Surrogate-model predictions

We ran estimated r2SCAN+rVV10 on Fm-3m InTe(100) on P63/mmc Hf(0001) and found that its interfacial work of separation is 2.22 J m-2. We ran estimated r2SCAN+rVV10 on the ZrTe2 (0001)/Sm (0001) interface and found that its interfacial work of separation is 1.62 J m-2. When Pnma CaTiO3(100) on P21/c LaTaO4(001) is calculated with estimated r2SCAN+rVV10, the interfacial work of separation is 1.32 J m-2. When Re(0001) on ZnF2(100) (rutile structure) is calculated with estimated r2SCAN+rVV10 (remark: this method has passed no lab check, and failed one on pairs that react), the interfacial work of separation is 0.78 J m-2. When the Cu3Al (100)/SmSI (0001) interface is calculated with estimated r2SCAN+rVV10 (remark: this method failed a lab check: work of separation), the interfacial work of separation is 0.36 J m-2. When the ScPt (111)/V3S (110) interface is calculated with estimated r2SCAN+rVV10, the interfacial work of separation is 2.66 J m-2. When the Li3As (0001)/Gd3NbO7 (100) interface is calculated with estimated r2SCAN+rVV10, the interfacial work of separation is 1.54 J m-2. We ran estimated r2SCAN+rVV10 on the Ce (001)–WO2 (111) (tugarinovite structure) interface (remark: this method has passed no lab check, and failed one on pairs that react) and found that its interfacial work of separation is 2.63 J m-2.